Machine-learning estimates, not calculations

| Crystal | Theory | Remark | Work of separation W_sep [J m-2] |
|---|---|---|---|
| TiB(001)/cubic GeTe(111) | ML-r²SCAN+rVV10 | this method failed a lab check: work of separation | 2.29 |
| β-Co(110)/CaH2(100) | ML-r²SCAN+rVV10 | this method failed a lab check: work of separation | 2.29 |
| Be(0001)/CoSi2(110) (fluorite type) | ML-r²SCAN+rVV10 | this method has passed no lab check, and failed one on pairs that react | 3 |
| Li(100)/SrF2(110) | ML-r²SCAN+rVV10 | this method failed a lab check: work of separation | 0.69 |
| TmMg(100)/YbSi2(10-11) | ML-r²SCAN+rVV10 | - | 2.47 |
| ScN(100)/AgBr(100) | ML-r²SCAN+rVV10 | - | 0.64 |
| Ta2C(0001)/TaN(11-20) (P-62m) | ML-r²SCAN+rVV10 | - | 4.73 |
| LaRh(010)/Ru5Si3(100) | ML-r²SCAN+rVV10 | - | 2.93 |
| SnO2(100)/IrF3(10-14) | ML-r²SCAN+rVV10 | - | 2.23 |
| ZrC(100)/TiSi2(111) (Fddd) | ML-r²SCAN+rVV10 | - | 2.42 |
| YCu5(0001)/Sb(0001) | ML-r²SCAN+rVV10 | - | 1.43 |
| LaRh2(110)/LuRh2(100) | ML-r²SCAN+rVV10 | - | 3.53 |
| CoSi2(111)/Cs2PbCl6(111) | ML-r²SCAN+rVV10 | this method failed a lab check: work of separation | 1.12 |
| IrO2(101)/SrF2(111) | ML-r²SCAN+rVV10 | this method failed a lab check: work of separation | 1.02 |
| P-43m Cu3NbSe4(110) on Amm2 BaTiO3(010) | ML-r²SCAN+rVV10 | - | 0.84 |
| I4/mmm Ba4Sb2O(101) on R-3c Al2O3(01-12) | ML-r²SCAN+rVV10 | - | 1.15 |
| YNi2(111)/PbSe(111) | ML-r²SCAN+rVV10 | this method failed a lab check: work of separation | 2.69 |
| Ti2AlC(0001)/TiRu(100) | ML-r²SCAN+rVV10 | - | 5.08 |
| CuSe2(101)/LaCuOS(001) | ML-r²SCAN+rVV10 | this method failed a lab check: work of separation | 0.99 |
| ScGe(010)/InGa3N4(010) [wurtzite (11-20)] | ML-r²SCAN+rVV10 | this method failed a lab check: work of separation | 2.87 |
| R-3m NaLuS2(10-14) on Pm-3m CsPbCl3(110) | ML-r²SCAN+rVV10 | - | 0.41 |
| P4/mmm FePt(100) on C2/m TiO(20-1) | ML-r²SCAN+rVV10 | - | 3.35 |
| P-3m1 TiTe2(0001) on P-6m2 MoP(10-10) | ML-r²SCAN+rVV10 | - | 0.57 |
| Ti2O(0001)/CrB(010) | ML-r²SCAN+rVV10 | - | 5.56 |
| Fm-3m Pd(100) on P-3m1 SrZn2P2(0001) | ML-r²SCAN+rVV10 | this method failed a lab check: work of separation | 2.41 |
| TiGa3(101)/Cu(110) | ML-r²SCAN+rVV10 | - | 3.25 |
| Im-3m Mo(100) on I4/mmm Bi2O2Se(103) | ML-r²SCAN+rVV10 | this method failed a lab check: work of separation | 2.75 |
| MoB(001)/IrGe4(10-11) | ML-r²SCAN+rVV10 | - | 2.44 |
| Cu3Al(001)/TiB2(10-11) | ML-r²SCAN+rVV10 | - | 3.28 |
| TiB(001)/Cr3Si(110) | ML-r²SCAN+rVV10 | - | 5.15 |
| Mo2N(001)/DyNiSb(100) | ML-r²SCAN+rVV10 | this method failed a lab check: work of separation | 2.91 |
| SmRh(110)/Rb2Se(110) | ML-r²SCAN+rVV10 | this method failed a lab check: work of separation | 0.78 |